Machine-learning estimates, not calculations

estimated HSE06 gives Be on Zr's site next to P on Zr's site in Hf0.5Zr0.5O2 in hafnia's polar orthorhombic form, with Hf and Zr in alternate (001) planes a pair binding energy at total charge -5 of -0.12 eV.
surrogate HSE06 predicts that Se on O's site next to interstitial N in α-Al2O3 has a binding energy (positive if they attract) (Fermi level at the valence band's top) of -1.26 eV.
estimated HSE06 predicts that B on the Zn site next to the O vacancy in wurtzite ZnO (P63mc) has an association energy for B_Zn(+1) + v_O(0) → B_Zn–v_O(+1) of -0.21 eV.
ML-estimated HSE06 predicts that a complex of rhenium in place of one indium atom and an extra, interstitial oxygen atom in bixbyite In2O3 has a binding energy of the neutral pair of 2.37 eV.
ML-predicted HSE06 predicts that Sc on C's site next to interstitial H in 4H-SiC has a defect-pair binding energy for Sc_C(0) + H_i(-1) → Sc_C–H_i(-1) of 1.25 eV.
estimated HSE06 predicts that the In_Y-Mg_Y pair in cubic Y2O3 has a fixed-charge binding energy for In_Y(-2) + Mg_Y(-1) → In_Y–Mg_Y(-3) of -0.28 eV.
surrogate HSE06 predicts that F occupying one O site as a nearest neighbour of Re on the Hf sublattice in baddeleyite-type HfO2 has a complex binding energy for total charge -2 of 0.88 eV.
surrogate HSE06 predicts that Y on the Si sublattice adjacent to a single C atom replacing Si in α-quartz SiO2 has a binding energy (attraction positive) for C_Si(0) + Y_Si(0) → C_Si–Y_Si(0) of 1.52 eV.
ML-HSE06 gives the first-neighbour pair formed by a single Ge atom replacing Mg and a single Ag atom replacing Mg in rock-salt MgO a Fermi-level-dependent binding energy at the conduction band's bottom of -0.41 eV.
ML-estimated HSE06 predicts that a single Sc atom replacing Ge and interstitial Be on neighbouring sites in rutile GeO2 (P42/mnm) has a pair binding energy (Sc_Ge(-1) + Be_i(+2) → Sc_Ge–Be_i(+1)) of 1.23 eV.
ML-HSE06 predicts that the Cd_B-Be_i pair in cubic BAs (F-43m) has a binding energy (positive if they attract) (Cd_B(0) + Be_i(0) → Cd_B–Be_i(0)) of 0.37 eV.
ML-predicted HSE06 predicts that an extra H atom between lattice sites and a single Cu interstitial on neighbouring sites in bromellite (BeO) has an association energy for Cu_i(+2) + H_i(+1) → Cu_i–H_i(+3) of -1.36 eV.
ML-estimated HSE06 predicts that the Cl interstitial paired with substitutional Te on the As site at nearest-neighbour distance in B3 AlAs has a complex binding energy for total charge 0 of 0.6 eV.
ML-HSE06 predicts that Sr at a Ga site next to Zr replacing a Ga atom in monoclinic Ga2O3 has a binding energy of the complex formed via Sr_Ga(-1) + Zr_Ga(+1) → Sr_Ga–Zr_Ga(0) of 0.5 eV.
ML-HSE06 predicts that a complex of aluminum substituting for cadmium and arsenic in place of one tellurium atom in zinc-blende CdTe (F-43m) has a binding energy with the Fermi level at mid-gap of 0.59 eV.
ML-HSE06 predicts that the Cu_Mo-V_S pair in 2H-MoS2 has a charge-conserving binding energy for Cu_Mo(-2) + v_S(0) → Cu_Mo–v_S(-2) of 1.24 eV.
estimated HSE06 gives a single Li interstitial as a nearest neighbour of interstitial Ni in germanium a binding energy when E_F lies at the conduction band's bottom of 0.11 eV.
estimated HSE06 gives Ta at a site normally held by Zr adjacent to Sr at a site normally held by Zr in monoclinic ZrO2 (P21/c) a pair binding energy for a Fermi level at mid-gap of 0.51 eV.
estimated HSE06 predicts that F on Si's site next to Mg on Si's site in diamond cubic Si has a neutral-state association energy of 3.6 eV.
surrogate HSE06 gives Ge on the In sublattice in the first coordination shell of Hf occupying one Zn site in crystalline InGaZnO4, with Ga and Zn ordered in rows a binding energy of the neutral pair of -0.42 eV.
surrogate HSE06 predicts that a carbon atom occupying an aluminum site paired with a nitrogen interstitial in 2H-AlN has a reaction energy gain for C_Al(+1) + N_i(-1) → C_Al–N_i(0) of 3.46 eV.
surrogate HSE06 gives As at a site normally held by Si paired with one B atom in place of a host Si atom at nearest-neighbour distance in β-Si3N4 (P63/m) a binding energy of the -2 complex of -0.22 eV.
ML-estimated HSE06 predicts that Cl on O's site next to Cl on O's site in Cu2O (Pn-3m) has a pair binding energy at total charge 0 of 0.42 eV.
estimated HSE06 gives interstitial Be beside Ge substituting for Ga in wurtzite GaN a binding energy (Fermi level at the conduction band's bottom) of 0 eV.
ML-predicted HSE06 gives a Ni_i interstitial beside Mg substituting for Sn in rutile SnO2 a binding energy with pair and constituents neutral of 5.21 eV.
ML-hybrid DFT (HSE06) predicts that selenium on the arsenic site complexed with an interstitial vanadium atom in cubic gallium arsenide has a binding energy (positive if they attract) (Fermi level at the valence band's top) of -0.67 eV.
ML-estimated HSE06 predicts that Zn substituting for In with Si on the In sublattice as its nearest neighbour in In0.5Ga0.5As, with In and Ga in alternate (001) planes (the real alloy is mostly random) has a fixed-charge binding energy (q = 0) of 0.25 eV.
ML-HSE06 gives a S atom occupying a Zn site paired with the Zn vacancy in zinc-blende ZnS a binding energy (positive if they attract) (S_Zn(0) + v_Zn(-2) → S_Zn–v_Zn(-2)) of 0.38 eV.
ML-HSE06 gives a vacant In site paired with one O atom in place of a host P atom at nearest-neighbour distance in zinc-blende InP a fixed-charge binding energy for O_P(+1) + v_In(-2) → O_P–v_In(-1) of 1.75 eV.
ML-HSE06 gives the 1NN complex of Si occupying one C site with an interstitial Cl atom in cubic diamond (C) a complex binding energy for total charge -1 of 0.58 eV.
ML-estimated HSE06 gives As on O's site next to Zr on Ti's site in anatase TiO2 (I41/amd) a stabilization energy of the pair in As_O(+2) + Zr_Ti(0) → As_O–Zr_Ti(+2) of -0.05 eV.